Surrogate-model predictions

compound & functional & remark & work of separation [J/m²] \\
\hline
RuO2(101) on a BaGeO3(001) substrate & ML-predicted r2SCAN+rVV10 & this method failed a lab check: work of separation & 1.1 \\
NbAs2(20-1) on a LaH2(110) substrate & ML-predicted r2SCAN+rVV10 & - & 1.9 \\